Machine-learning estimates for real and hypothetical materials (not calculations).

[ML-r2SCAN+rVV10] Au(111)/PdS2 monolayer contact: work per unit area to rigidly separate the interface = 0.7 J/m²
[ML-r2SCAN+rVV10] monolayer SnSe2 on Al(110): work per unit area to rigidly separate the interface = 6.0 J/m²
[ML-r2SCAN+rVV10] TaSe2/WSe2 monolayer contact: work per unit area to rigidly separate the interface = 0.3 J/m²
[ML-r2SCAN+rVV10] monolayer Bi2Te3 on Ag(110): work per unit area to rigidly separate the interface = 0.8 J/m²
[ML-r2SCAN+rVV10] As(01-12)/Bi2Se3 monolayer contact: work per unit area to rigidly separate the interface = 0.3 J/m²
[ML-r2SCAN+rVV10] monolayer MoSe2 on TiSe2: work per unit area to rigidly separate the interface = 0.3 J/m²
[ML-r2SCAN+rVV10] Bi(01-12)/BiOBr monolayer contact: work per unit area to rigidly separate the interface = 0.3 J/m²
[ML-r2SCAN+rVV10] TiC(100)/SnSe2 monolayer contact: work per unit area to rigidly separate the interface = 0.6 J/m²